P4S16Sr3Yb2 (space group Pbcn) (room temperature) — ML-estimated band gap: 1.90 eV
By comparison, the ML-estimated band gap E_g of InAs0.87Sb0.13 (F-43m) is 0.27 electron volts.
OK so zirconium palladium tin antimonide (Zr2Pd2SnSb) has an ML-estimated band gap E_g of 0.32 eV.
If I recall correctly, Fe2.74Ti0.26O4 (Fd-3m) has an ML-estimated elastic constant C44 of 43.2 GPa.
CaSeZnO: ML-estimated fundamental band gap = 3.26 electronvolts
The tabulated ML-estimated smallest direct gap of cesium mercury palladium chloride (Cs2Hg2PdCl8) is 2.81 eV.
So the ML-estimated volume per atom of scandium cobalt sulfide (Sc4CoS13) is 19.8 Å³.
The ML-estimated band gap of AgScTiS3.97Ga0.03, for what it's worth, is 0.8 eV.
entry: the Nb-Ti-Cu compound NbTiCu (Im-3m) | ML-estimated C44 | 59 GPa
What's the ML-estimated energy gap of TbBi2S4Cl? It's 1.44 eV.
Regarding gallium arsenide (GaAs2), its ML-estimated ΔH_f is -0.24 eV/atom.
We take the ML-estimated C44 of Pt0.2Pd0.8 to be 55 GPa.
Lab notebook, p. 12: Na0.05Ag0.95CuHgGeSe4, ML-estimated band gap = 0.95 electron volts
rubidium cesium iodide (Rb0.4Cs0.6I); ML-estimated Debye temperature Θ_D; 113 K
Zr2TeN2 (I4/mmm) is characterized by a room-temperature ML-estimated highest zone-centre phonon frequency of 596 cm⁻¹.
In the case of Sr5Si2Sn2O13, the room-temperature ML-estimated volume per atom is 13.4 Å³/atom.